Surrogate-model predictions

Ti3O(0001) grown on Li(111) by estimated r2SCAN+rVV10 -> ideal work of separation 2.41 J m⁻²
Be(0001)/C54-type TiSi2(001) interface by estimated r2SCAN+rVV10 (remark: this method has passed no lab check, and failed one on pairs that react) -> ideal work of separation 2.72 J m⁻²
Pt2Si(100) grown on RbO(011) by estimated r2SCAN+rVV10 (remark: this method failed a lab check: work of separation) -> ideal work of separation 0.6 J m⁻²
PaAs(100) grown on TiSi2(010) (Cmcm) by estimated r2SCAN+rVV10 -> ideal work of separation 2.23 J m⁻²
La(111) on MgF2(100) (rutile structure) by estimated r2SCAN+rVV10 (remark: this method failed a lab check: a work of adhesion's change between two substrates) -> ideal work of separation 0.57 J m⁻²
Al(111) on Si-ended Mo5Si3(110) (W5Si3 structure) by estimated r2SCAN+rVV10 (remark: this method has passed no lab check, and failed one on pairs that react) -> ideal work of separation 2.14 J m⁻²
AlB2-type YSi2(10-11) grown on Ag(111) by estimated r2SCAN+rVV10 -> ideal work of separation 1.69 J m⁻²
Cmcm CrB(010) on Pm-3m PrMg(110) by estimated r2SCAN+rVV10 -> ideal work of separation 3.22 J m⁻²
Ag2O3(010) grown on SnSe(100) (Pnma) by estimated r2SCAN+rVV10 -> ideal work of separation 2.64 J m⁻²
Ba3As2O8(0001) grown on CaNb2O6(100) by estimated r2SCAN+rVV10 -> ideal work of separation 1.4 J m⁻²
Ti2InN(0001) grown on V3Sb(111) by estimated r2SCAN+rVV10 -> ideal work of separation 4.17 J m⁻²
Fm-3m Rh(100) on P4/mcc TaTe4(110) by estimated r2SCAN+rVV10 -> ideal work of separation 2.28 J m⁻²